At the ML-r²SCAN level, HfIrNiGa (F-43m) shows a plasmonic quality −ε1/ε2 at 633 nm of 0.0.
According to ML-r²SCAN, hexagonal KB8 (No. 180) has an absorption of a small sphere in water (700 to 1350 nm) of 20 μm²/μm³.
At the ML-r²SCAN level, orthorhombic TaZr5 (No. 65) shows a resistivity times mean free path along best axis of 7 ×10⁻¹⁶ Ω m².
At the ML-r2SCAN+rVV10 level, rhombohedral CsPrO2 (No. 166) (at 300 K) shows a median free path (heat carriers) of 13 nm.